Machine-learning estimates, not calculations

ML-HSE06 run on monoclinic hafnium(IV) oxide (P21/c), cobalt–cobalt complex (Co_i–Co_i) finished: binding energy for Co_i^1+ + Co_i^2+ → (Co_i-Co_i)^3+ (positive if bound) = -0.22 eV
ML-predicted HSE06 run on θ-aluminum(III) oxide, diffusion of the Sr_Al-V_Al complex, charge state -4 finished: migration barrier = 2.98 eV
ML-HSE06 run on h-BN (P63/mmc), Al on B's site next to interstitial Fe finished: binding energy for Al_B^1- + Fe_i^0 → (Al_B-Fe_i)^1- (positive if bound) = 1.89 eV
ML-HSE06 run on β-trisilicon tetranitride (P63/m), oxygen–vacancy complex (O_i–V_N) finished: binding energy for V_N^1+ + O_i^0 → (V_N-O_i)^1+ (positive if bound) = 2.93 eV
estimated HSE06 run on wurtzite beryllium monoxide, vacancy–phosphorus complex (V_O–P_O) (remark: shallow levels aren't counted) finished: transition level (5+/4+) below Ec = 9.45 eV
estimated HSE06 run on rutile tin(IV) oxide, yttrium–lithium complex (Y_Sn–Li_Sn) finished: binding energy for neutral defects (positive if bound) = 1.88 eV
ML-predicted HSE06 run on InGaZnO4 (P2/m), Sb on In's site next to interstitial vanadium (V, which isn't a vacancy), an ordered alloy finished: binding energy for Sb_In^2+ + vanadium_i^1+ → (Sb_In-vanadium_i)^3+ (positive if bound) = -0.65 eV
surrogate HSE06 run on alpha-quartz silicon(IV) oxide (P3221), sodium–phosphorus complex (Na_i–P_Si) finished: binding energy for neutral defects (positive if bound) = 3.72 eV